# Approximate values from a learned model for real and hypothetical materials (not first-principles results)

With ML-r2SCAN+rVV10, we obtain for Ir2CdSe4 (C2/m) (remark: without LO-TO splitting) a highest optical phonon frequency at Γ of 245 cm⁻¹. With ML-r2SCAN+D3, we obtain for Ga22Ge13As28Se37 glass (at.%) (remark: a learned potential made the glass) a predicted band gap E_g excluding band-tail states of 1.61 eV. With ML-r²SCAN, we obtain for Hf5Zr15O37S (P1) a B_0 of 191 GPa. With ML-r2SCAN+rVV10, we obtain for Bi2CoHf6 (P-1) a shear elastic modulus of 56 GPa. Calculations on crystalline GaC on an a-ZrO2 substrate, with 4.5 O/nm² at the interface with ML-r²SCAN (remark: a learned potential made the glass; this method failed a lab check) yield an effective metal work function of 4.02 eV. With ML-r2SCAN+rVV10, we obtain for the (100) surface of Mo2Sb3P2 (C2/m) a surface energy per unit area of 0.64 J/m2. Calculations on AlZnIrTi (F-43m) with ML-r²SCAN yield an ion-clamped dielectric constant of 26.5. With ML-r2SCAN+rVV10 with HSE06 band edges, we obtain for ZnGa2Se4(100) [I-4] on top of InAs(110) [F-43m] a valence band discontinuity ΔE_v (positive if higher in ZnGa2Se4) of -0.98 eV.